# Values estimated by a neural network for materials that may not exist

With ML-r2SCAN+rVV10 with HSE06 band edges, we obtain for I4/mmm MoSi2(110) on I-42d AgGaTe2(110) (remark: this method failed a lab check) an electron barrier height of 0.46 eV. Calculations on the (111) surface of Zr4N7 (Fd-3m) with ML-r2SCAN+rVV10 yield a surface energy γ of 1.06 J/m^2. With ML-DFT-r2SCAN, we obtain for a neutral vacant Ti site in Ti₆NiSb₂ (P6̄2m) (Ti-rich regime) a defect formation enthalpy ΔHf of 2.07 eV. Calculations on the (0001) surface of RbYSe2 (R-3m) (from the bulk band edges) with ML-r2SCAN+rVV10 yield an ionization potential of 1.82 eV. With ML-r2SCAN+rVV10, we obtain for amorphous (Al₂O₃)₀.₆₇₃(MgO)₀.₂₃(Sc₂O₃)₀.₀₉₇ (remark: a learned potential made the glass) a dens. of 3.18 g/cm3. Calculations on amorphous (TiO₂)₀.₇₂₆(Ta₂O₅)₀.₂₇₄ with ML-r2SCAN+rVV10 (remark: a learned potential made the glass) yield a Young's modulus of elasticity of 104 GPa. With ML-r2SCAN+U, we obtain for MnScNbO6 (P42nm) a mh* of 2.09 mₑ. With ML-DFT-r2SCAN, we obtain for amorphous SiO₂/HfO₂ with a mixed-oxide dipole layer (50% La, 50% Nb, 10.9×10¹⁴ cations/cm²) (remark: a learned potential made the glass; this method failed a lab check; the HfO2 is largely crystalline) a threshold voltage shift ΔVth of -0.374 V. Calculations on CuGa3S2Se2 (P-4m2) with ML-DFT-r2SCAN yield a shear modulus of 32.9 GPa. Calculations on the (201̄) surface plane of Y₃Zn₄Si₂ (C2/m) with ML-DFT-r2SCAN yield a surface energy γ of 1.36 J/m^2. With ML-HSE06 + SOC, we obtain for AlP/GaAs₀.₈₁₂₅P₀.₁₈₇₅ on a (001) AlP substrate (remark: this method failed a lab check) a CBM of the second layer relative to the first layer of 0.59 eV. With ML-r2SCAN+rVV10 with HSE06 band edges, we obtain for the Zr-terminated CaZrO₃(010) (orthorhombic perovskite structure)–Al(111) interface an electron barrier height of 1.52 eV. With ML-DFT-r2SCAN, we obtain for ZrTa₂GeSi₅ (Cmcm) a B0 of 167 GPa. Calculations on FeHfZrS₅ (P2₁/m) with ML-DFT-HSE06 yield a high-frequency dielectric constant of 8.1. Calculations on Sr2Mg3Rh4 (Cmce) with ML-DFT-r2SCAN yield a formation enthalpy of -0.32 eV atom⁻¹. Calculations on BiHfO₂N (Pccn) (at T = 300 K) with ML-DFT-r2SCAN yield a κ_lat without phonon-isotope scattering of 4.2 W/m-K.